Surrogate-model predictions

* cubic Pt (111) on a rhombohedral In6WO12 (0001) substrate: ML-estimated r2SCAN+rVV10 (remark: this method failed a lab check: work of separation) work of separation per unit area 1.25 J/m^2
* cubic Li (110) on an orthorhombic Cu3Al (001) substrate: ML-estimated r2SCAN+rVV10 work of separation per unit area 2.02 J/m^2
* hexagonal YSF (0001) on an orthorhombic SrH2 (100) substrate: ML-estimated r2SCAN+rVV10 work of separation per unit area 1.11 J/m^2
* tetragonal TaO2 (110) on a cubic Pd (111) substrate: ML-estimated r2SCAN+rVV10 work of separation per unit area 2.09 J/m^2
* tetragonal NbPd3 (001) on a tetragonal Pa (110) substrate: ML-estimated r2SCAN+rVV10 work of separation per unit area 4.33 J/m^2
* Fd-3m LaNi2(100) on R-3m LiPb(10-11): ML-estimated r2SCAN+rVV10 work of separation per unit area 1.88 J/m^2
* tetragonal LaOF (101) on a tetragonal K2PtCl4 (100) substrate: ML-estimated r2SCAN+rVV10 work of separation per unit area 0.32 J/m^2
* Os (0001) coating on Mo-ended rhombohedral MoB2-structured MoB2 (0001): ML-estimated r2SCAN+rVV10 (remark: this method has passed no lab check, and failed one on pairs that react) interface separation energy 5.66 J/m^2
* Pm-3m CoAl(110) on P63/mmc Mo2GaC(10-12): ML-estimated r2SCAN+rVV10 work of separation per unit area 3.14 J/m^2
* hexagonal NbAu2 (11-20) on a hexagonal Hf5Si3 (10-10) substrate: ML-estimated r2SCAN+rVV10 work of separation per unit area 4.52 J/m^2
* cubic PtSn2 (110) on a cubic SiC2N4 (100) substrate: ML-estimated r2SCAN+rVV10 (remark: this method failed a lab check: work of separation) work of separation per unit area 0.59 J/m^2
* monoclinic Ni3Sn4 (100) on a hexagonal Nb5N6 (10-10) substrate: ML-estimated r2SCAN+rVV10 work of separation per unit area 2.87 J/m^2
* hexagonal Hf (10-10) on a hexagonal TaSi2 (10-10) substrate: ML-estimated r2SCAN+rVV10 work of separation per unit area 4.18 J/m^2
* Pm-3m ZrRh3(111) on Fm-3m Co2MnSn(111): ML-estimated r2SCAN+rVV10 work of separation per unit area 4.32 J/m^2
* cubic Pd (110) on a cubic PaAs (100) substrate: ML-estimated r2SCAN+rVV10 work of separation per unit area 4.08 J/m^2
* Pm-3m RuAl(100) on P21/m HfTe3(001): ML-estimated r2SCAN+rVV10 work of separation per unit area 3.05 J/m^2
* Fd-3m LaRu2(100) on Fm-3m YSe(100): ML-estimated r2SCAN+rVV10 work of separation per unit area 1.79 J/m^2
* orthorhombic V2C (010) on an orthorhombic YAlO3 (110) substrate: ML-estimated r2SCAN+rVV10 (remark: this method failed a lab check: work of separation) work of separation per unit area 2.53 J/m^2
* hexagonal MnSb (10-10) on a tetragonal SrTiN2 (001) substrate: ML-estimated r2SCAN+rVV10 (remark: this method failed a lab check: work of separation) work of separation per unit area 0.6 J/m^2
* AgMg(110) on PbF2(111) (fluorite structure): ML-estimated r2SCAN+rVV10 (remark: this method failed a lab check: a work of adhesion's change between two substrates) interface separation energy 0.98 J/m^2
* cubic Ta (111) on a tetragonal Th2N2Te (101) substrate: ML-estimated r2SCAN+rVV10 (remark: this method failed a lab check: work of separation) work of separation per unit area 2.02 J/m^2
* tetragonal Ti5Se4 (110) on a tetragonal CdGeAs2 (110) substrate: ML-estimated r2SCAN+rVV10 (remark: this method failed a lab check: work of separation) work of separation per unit area 0.99 J/m^2
* P42/mnm MnO2(100) on P-3m1 Mg3Sb2(10-11): ML-estimated r2SCAN+rVV10 work of separation per unit area 1.41 J/m^2
* Fd-3m LaRu2(111) on P6/mmm ThNi2(0001): ML-estimated r2SCAN+rVV10 work of separation per unit area 3.22 J/m^2
* W (111) (Pm-3n) on a cubic YZn (100) substrate: ML-estimated r2SCAN+rVV10 work of separation per unit area 4.14 J/m^2
* I41md NbAs(001) on Fm-3m TbAs(100): ML-estimated r2SCAN+rVV10 work of separation per unit area 2.31 J/m^2
* hexagonal Pd2Si (0001) on an orthorhombic TaB (010) substrate: ML-estimated r2SCAN+rVV10 work of separation per unit area 4.61 J/m^2
* cubic RuTe2 (110) on a cubic Na2Te (110) substrate: ML-estimated r2SCAN+rVV10 work of separation per unit area 0.54 J/m^2
* cubic Pb (111) on an orthorhombic KO (111) substrate: ML-estimated r2SCAN+rVV10 (remark: this method failed a lab check: work of separation) work of separation per unit area 0.32 J/m^2
* rhombohedral Tl2O (0001) on a cubic BP (100) substrate: ML-estimated r2SCAN+rVV10 work of separation per unit area 0.46 J/m^2
* Fm-3m La(100) on P63/mmc Ru(10-11): ML-estimated r2SCAN+rVV10 work of separation per unit area 3.87 J/m^2
* cubic Co2MnGa (110) on a tetragonal ZnF2 (100) substrate: ML-estimated r2SCAN+rVV10 (remark: this method failed a lab check: work of separation) work of separation per unit area 0.86 J/m^2